Machine-learning estimates, not calculations

- P-4m2 CdZnTe2(100) [zincblende (110)] on Pnma LaCrO3(100): ML-predicted r2SCAN+rVV10 work of separation 0.82 J m⁻²
- magnesium fluoride (100) [P4₂/mnm]/calcium bromide (110) [Pnnm] stack: ML-predicted r2SCAN+rVV10 work of separation 0.56 J m⁻²
- cobalt distannide (100) [I4/mcm]/germanium(110) [Fd3̄m] stack: ML-predicted r2SCAN+rVV10 (remark: this method failed a lab check: work of separation) work of separation 1.41 J m⁻²
- Fm-3m CaS(100) on P-3m1 SrZn2P2(10-11): ML-predicted r2SCAN+rVV10 work of separation 0.83 J m⁻²
- aluminum phosphide (100) [F4̄3m]/bismuth metasilicate (110) [Cmc2₁] stack: ML-predicted r2SCAN+rVV10 work of separation 2.14 J m⁻²
- cobalt disilicide (111) [Fm3̄m]/chrome carbide (001) [Pnma] stack: ML-predicted r2SCAN+rVV10 work of separation 3.88 J m⁻²
- PtCoO₂(0001) [R3̄m]/barium hexafluorosilicate (112̄0) [R3̄m] stack: ML-predicted r2SCAN+rVV10 (remark: this method failed a lab check: work of separation) work of separation 0.91 J m⁻²
- Ir₂Si(001) [Pnma]/boron subarsenide (011̄2) [R3̄m] stack: ML-predicted r2SCAN+rVV10 (remark: this method failed a lab check: work of separation) work of separation 3.05 J m⁻²
- P63/mmc Ti2AlN(10-10) on Cmcm Nb2B3(010): ML-predicted r2SCAN+rVV10 work of separation 3.38 J m⁻²
- P4/mmm FePt(001) on Pa-3 CuS2(100): ML-predicted r2SCAN+rVV10 work of separation 2.89 J m⁻²
- hafnium diboride (101̄1) [P6/mmm]/scandium trialuminide (100) [Pm3̄m] stack: ML-predicted r2SCAN+rVV10 work of separation 3.14 J m⁻²
- Ca(111) on NbN(001) (rock salt structure): ML-predicted r2SCAN+rVV10 (remark: this method has passed no lab check, and failed one on pairs that react) work of separation 1.42 J m⁻²
- R-3 Ba2BiSbO6(0001) on Fm-3m Ar(111): ML-predicted r2SCAN+rVV10 work of separation 0.18 J m⁻²
- P4/nmm SmSF(001) on Fm-3m AgBr(110): ML-predicted r2SCAN+rVV10 work of separation 0.71 J m⁻²
- Fm-3m NbC(100) on R-3m Bi(0001): ML-predicted r2SCAN+rVV10 work of separation 0.7 J m⁻²
- niobium diarsenide (201̄) [C2/m]/platinum silicide (011) [Pnma] stack: ML-predicted r2SCAN+rVV10 work of separation 1.83 J m⁻²
- zinc selenide (110) [F4̄3m]/bismuth tantalate (010) [Pnna] stack: ML-predicted r2SCAN+rVV10 work of separation 0.37 J m⁻²
- tungsten disilicide (110) [I4/mmm]/PtIn₂(111) [Fm3̄m] stack: ML-predicted r2SCAN+rVV10 work of separation 2.01 J m⁻²
- germanium telluride (111) [Fm3̄m]/calcium chromate (100) [I4₁/amd] stack: ML-predicted r2SCAN+rVV10 work of separation 0.37 J m⁻²
- strontium sulfide (100) [Fm3̄m]/lanthanum fluoride selenide (101̄0) [P6₃/mmc] stack: ML-predicted r2SCAN+rVV10 work of separation 0.68 J m⁻²
- PrMg₂(111) [Fd3̄m]/strontium selenide (100) [Fm3̄m] stack: ML-predicted r2SCAN+rVV10 (remark: this method failed a lab check: work of separation) work of separation 0.82 J m⁻²
- Nb₅Se₄(110) [I4/m]/iridium(100) [Fm3̄m] stack: ML-predicted r2SCAN+rVV10 work of separation 2.95 J m⁻²
- vanadium aluminum carbide (0001) [P6₃/mmc]/Ba₂ZnBi₂(011) [Ibam] stack: ML-predicted r2SCAN+rVV10 (remark: this method failed a lab check: work of separation) work of separation 2.01 J m⁻²
- Cmcm InBr(010) on P42/mnm TiO2(100): ML-predicted r2SCAN+rVV10 work of separation 0.33 J m⁻²
- R-3m Y2C(10-14) on Fm-3m NbC(100): ML-predicted r2SCAN+rVV10 work of separation 2.29 J m⁻²
- platinum monogermanide (011) [Pnma]/trititanium aluminide (101̄0) [P6₃/mmc] stack: ML-predicted r2SCAN+rVV10 work of separation 3.18 J m⁻²
- lanthanum monotelluride (100) [Fm3̄m]/Nb₃B₂(110) [P4/mbm] stack: ML-predicted r2SCAN+rVV10 work of separation 2.55 J m⁻²
- TaIr₃(111) [Pm3̄m]/titanium aluminide (101) [P4/mmm] stack: ML-predicted r2SCAN+rVV10 work of separation 5.53 J m⁻²
- ZrW₂(110) [Fd3̄m]/Ge₂ON₂(110) [Cmc2₁] stack: ML-predicted r2SCAN+rVV10 (remark: this method failed a lab check: work of separation) work of separation 3.51 J m⁻²
- sodium pentasulfide (110) [Pnma]/rubidium selenide (110) [Fm3̄m] stack: ML-predicted r2SCAN+rVV10 work of separation 0.55 J m⁻²
- Fm-3m Rh(111) on Pm-3m PrHg(100): ML-predicted r2SCAN+rVV10 work of separation 4.2 J m⁻²
- Sc₃InN(110) [Pm3̄m]/copper(111) [Fm3̄m] stack: ML-predicted r2SCAN+rVV10 work of separation 2.33 J m⁻²